Estimates, from a fitted model

For each compound: ML-estimated fundamental band gap [electron-volts]; ML-estimated Debye temperature θ_D [kelvins]; ML-estimated hardness [GPa]
P21/c BaGeS2 | 2.61 220 1.7
Cmcm CsRbZrSe3 | 1.82 150 1.2
Pnma BaAg2Se2 | 1.63 180 0.8
SrK2In3AgSe7 | 1.97 180 1.6
Tl0.81In0.8Sn0.19Se2 | 1.74 150 1.1
P2Se3O14 | 4.65 360 3.9
KSnTl0.06Na0.94S3 | 2.70 210 1.0
Hg3PS4Cl | 2.64 160 1.0
C2/c Ga1.2Al0.8Se5 | 2.02 210 1.7
SrNd0.08Y1.92PtO5 | 2.90 390 7.6
Ag1.47Ba6Si5.53S16 | 3.48 240 2.4
C2/m CsAuF3 | 2.08 150 1.8
GdHoCr2O9 | 2.54 370 5.4
K2ZrCuS4 | 2.06 250 1.9
Hg2Pd4S3O2 | 1.08 190 2.7
Tl3TaOSe3 | 1.82 110 1.1
In1.89Zn0.11O3 | 3.60 420 9
LiTbSb2Se5 | 0.93 210 1.3
In1.97Mo0.03O3 | 3.16 420 9
ScZnCa0.009Pb0.001O2 | 3.94 490 6.7
Sr2VNbO6 | 1.21 490 12
Rb0.8Zn1.6S1.8Se0.2 | 3.37 250 1.5
Na3Nd4Sb3As6S24 | 1.92 240 1.6
Li0.7Na0.3MgP | 2.05 510 4.9